A fitted model's guesses.

| formula | symmetry | system | functional | remark | result |
|---|---|---|---|---|---|
| Be13Al2O16 | R-3m | (0001) surface | ML-r²SCAN | - | γ<sub>surf</sub> 1.71 J m⁻² |
| TlHf<sub>3</sub>AlO<sub>8</sub>(1-10) surface | P-1 | - | ML-r²SCAN | - | ionization potential 6.21 eV |
| α-In<sub>2</sub>Se<sub>3</sub> monolayer (octahedral In down) in contact with PdTe<sub>2</sub> | - | - | ML-r2SCAN+rVV10 with HSE06 band edges | this method failed a lab check | φ<sub>Bn</sub> -0.30 eV |
| Ba<sub>3</sub>In<sub>9</sub>Bi<sub>2</sub> | Immm | - | ML-r²SCAN | - | enthalpy of formation -0.46 eV per atom |
| Cs<sub>5</sub>BiO<sub>5</sub> | Pca2<sub>1</sub> | - | ML-r²SCAN | - | electron effective mass m* 0.74 mₑ |
| Nb36IrGe23 | Pmm2 | - | ML-r²SCAN | - | estimated bandgap 0.00 eV |
| SrPb2Hf2Se7 | Cmc21 | (100) surface | ML-r²SCAN | - | ionization potential 5.25 eV |
| Mg<sub>3</sub>Ti<sub>12</sub>FeRu<sub>9</sub> | P6<sub>3</sub>cm | - | ML-PBEsol + spin-orbit coupling | - | electrical resistivity at 300 K 51 μΩ-cm |